Values estimated by a neural network:

Ta2GeSe7 bilayer | ML-r²SCAN+rVV10 (remark: this method failed a lab check) | work of separation: 0.325 J/m²
bilayer CuI2 | ML-r²SCAN+rVV10 (remark: this method failed a lab check) | work of separation: 0.241 J/m²
CdSO3(H2O) bilayer | ML-r²SCAN+rVV10 (remark: this method failed a lab check) | work of separation: 0.349 J/m²
RbF(H2O)2 bilayer | ML-r²SCAN+rVV10 (remark: this method failed a lab check) | work of separation: 0.551 J/m²
FeGeSe3 bilayer | ML-r²SCAN+rVV10 (remark: this method failed a lab check) | work of separation: 0.283 J/m²
bilayer ZnSO3(H2O) | ML-r²SCAN+rVV10 (remark: this method failed a lab check) | work of separation: 0.365 J/m²
InSBr bilayer | ML-r²SCAN+rVV10 (remark: this method failed a lab check) | work of separation: 0.204 J/m²
Ta2PtS6 bilayer | ML-r²SCAN+rVV10 (remark: this method failed a lab check) | work of separation: 0.342 J/m²
HfF4 bilayer | ML-r²SCAN+rVV10 (remark: this method failed a lab check) | work of separation: 0.476 J/m²
SiAs2S6 bilayer | ML-r²SCAN+rVV10 (remark: this method failed a lab check) | work of separation: 0.258 J/m²
NbReTe4 bilayer | ML-r²SCAN+rVV10 (remark: this method failed a lab check) | work of separation: 0.347 J/m²
ZrTe5 bilayer | ML-r²SCAN+rVV10 (remark: this method failed a lab check) | work of separation: 0.270 J/m²